Estimates from a network trained on simulations.

According to ML-r2SCAN, LuGaSi2O7 in P21/c has a ΔE_f of -3.06 eV per atom.

At the ML-r2SCAN level, ZrPd2Au2 in C2/m shows an incompressibility of 172 GPa.

According to ML-r2SCAN, K2GeF8 in C2/m has a hole mass of 13.4 m_e.

According to ML-r2SCAN, a stack with a mixed oxide of thallium (50%) and titanium (50%) between amorphous SiO2 and amorphous HfO2 (remark: a learned potential made the glass; this method failed a lab check; the HfO2 is largely crystalline) has a threshold voltage shift of -0.644 V.

At the ML-r2SCAN level, La8Sb6Os6Se19O19 in I23 (remark: without LO-TO splitting) shows a top zone-centre optical mode of 634 cm^-1.

According to ML-HSE06 with spin–orbit coupling, Si0.59375Ge0.40625/In0.625Al0.25Ga0.125As0.25P0.75 on Si0.625Ge0.375(110) (remark: this method failed a lab check) has an E_c(second layer) - E_c(first layer) of 0.09 eV.

At the ML model of the study of adsorption in HSE06 (starting from r2SCAN's structures) level, the (110) surface plane of Ti3P in Pbcm shows a H adsorption energy (HSE06) of -1.38 eV.

According to ML-r2SCAN on a learned potential's paths, Ba migration by the vacancy mechanism in Ba6AlNi2 in P4 (path: the easiest) has a migration barrier of 0.34 eV.

At the ML-r2SCAN level, BaB4O6F2 in P21/c shows an average lattice thermal conductivity κ_L at 300 K without isotope scattering (Boltzmann transport equation, r2SCAN) of 1.67 W/m·K.

According to ML-r2SCAN with hybrid band edges, amorphous La0.9Y0.1O1.5/InGaAs2 (remark: a learned potential made the glass; this method failed a lab check) has a ΔE_c (insulator relative to the semiconductor) of 2.71 eV.

According to ML-r2SCAN+rVV10, the (116) surface plane of Zn2SiP2Te in I-4m2 has an ionisation energy of 5.36 eV.

According to an ML model of the study of a defect (r2SCAN, against HSE06's band edges), a vacant K site in K2CaSbBr in P4/nmm (remark: further charges may be stable) has an E_form (mid-gap Fermi level, growth conditions favoring the defect) of 0.62 eV.

At the ML-r2SCAN level, Sr2ZrO4 in Pnma (remark: without LO-TO splitting) shows a top zone-centre optical mode of 735 cm^-1.

According to ML-r2SCAN, the (10-14) surface plane of BaHgTe2 in R-3m has an ionisation energy of 5.06 eV.

According to ML-r2SCAN with HSE06 band edges, Au3In deposited on Ge(111) (remark: this method failed a lab check) has an n-type barrier height of 0.71 eV.

According to ML-r2SCAN, the (100) surface of Ni2B2O5 in Pmma has an ionisation energy of 5.92 eV.